Surrogate-model predictions

orthorhombic NiGe (101) on top of hexagonal Ho (10-10); surrogate r2SCAN+rVV10; work of separation: 3.3 J/m²
hexagonal NiAs (10-10) on top of C49 ZrSi2 (021); surrogate r2SCAN+rVV10; work of separation: 1.9 J/m²
tetragonal Pd4S (100) on top of tetragonal Zr3Te (110); surrogate r2SCAN+rVV10; work of separation: 5.2 J/m²
F-43m BAs(110) on Pn-3m Ag2O(110); surrogate r2SCAN+rVV10; work of separation: 1.4 J/m²
bcc W (100) on top of tetragonal BiOBr (001); surrogate r2SCAN+rVV10 (remark: this method failed a lab check: work of separation); work of separation: 0.8 J/m²
cubic Co2MnSi (110) on top of tetragonal Ba2OTe (001); surrogate r2SCAN+rVV10 (remark: this method failed a lab check: work of separation); work of separation: 0.8 J/m²